Within ML-r²SCAN, Ba5Pa2C4O17 in P-1 is found to have an εs of 14.7.